Estimates from a network trained on simulations for known or invented materials (not calculations)

Crystal; Space group; Theory; Elastic tensor component C13 [GPa]
B4SnTe7; Pmn2_1; ML-r2SCAN+rVV10; 15
Mg5LaSb4; P-3m1; ML-r2SCAN; 29
Au2Y2Si3; Cmcm; ML-r2SCAN; 76
FePd3Te6; R3; ML-r2SCAN; 55
La4Sb2PdRu3; P4/nmm; ML-r2SCAN; 58
DyMgScTlPt6; C222; ML-r2SCAN; 118
La3Fe2Si2P3; I4/mmm; ML-r2SCAN; 52
La3YSn2Ge6Pt8; P-3m1; ML-r2SCAN; 95